Surrogate-model predictions

Within estimated r2SCAN+rVV10, an AuSn4(110)/MgSb2O6(001) junction (remark: this method failed a lab check: work of separation) is found to have a work of separation of 2.16 J/m^2.
I4/mmm In(110) on Pnma NdGaO3(110) was studied in estimated r2SCAN+rVV10 (remark: this method failed a lab check: work of separation), where its work of separation equals 0.74 J/m^2.
Pm-3m TmAu(100) on P63/mmc Pt2B(0001) was studied in estimated r2SCAN+rVV10, where its work of separation equals 4.19 J/m^2.
a Nb6C5(110)/InSb(110) junction was studied in estimated r2SCAN+rVV10 (remark: this method failed a lab check: work of separation), where its work of separation equals 1.78 J/m^2.
Within estimated r2SCAN+rVV10, P-3m1 CaMg2Sb2(0001) on Pnma Sb2S3(100) is found to have a work of separation of 0.5 J/m^2.
Within estimated r2SCAN+rVV10, the W(110)/AlN(10−10) (wurtzite structure) interface (remark: this method failed its lab check) is found to have a work of separation of 3.32 J/m^2.
Fm-3m Al(100) on P-3m1 BaMg2Bi2(0001) was studied in estimated r2SCAN+rVV10 (remark: this method failed a lab check: work of separation), where its work of separation equals 0.85 J/m^2.
Within estimated r2SCAN+rVV10, a LiCl(100)/BiGaO3(100) junction is found to have a work of separation of 0.59 J/m^2.
a ZrTe(10-10)/TaRu(111) junction was studied in estimated r2SCAN+rVV10, where its work of separation equals 2.09 J/m^2.
I4/mcm Zr2Ni(101) on I41/amd Sn(110) was studied in estimated r2SCAN+rVV10, where its work of separation equals 3.09 J/m^2.
Within estimated r2SCAN+rVV10, an InBi(001)/Hf3Ge(100) junction is found to have a work of separation of 2.04 J/m^2.
Within estimated r2SCAN+rVV10, Fm-3m Ni(100) on Fm-3m MnO(100) (remark: this method failed a lab check: work of separation) is found to have a work of separation of 1.6 J/m^2.
Within estimated r2SCAN+rVV10, a Ti5Se4(110)/TiSi2(010) (Cmcm) junction is found to have a work of separation of 2.06 J/m^2.
Within estimated r2SCAN+rVV10, the Sr(001)/Ga2O3(0001) (corundum structure) interface (remark: this method failed a lab check: a work of adhesion's change between two substrates) is found to have a work of separation of 2.41 J/m^2.
Within estimated r2SCAN+rVV10, the Zn(0001)/CaTiO3(100) (orthorhombic perovskite structure) interface (remark: this method failed a lab check: a work of adhesion's change between two substrates) is found to have a work of separation of 0.63 J/m^2.
a Ca3PN(100)/SrSi6N8(100) junction was studied in estimated r2SCAN+rVV10, where its work of separation equals 2.79 J/m^2.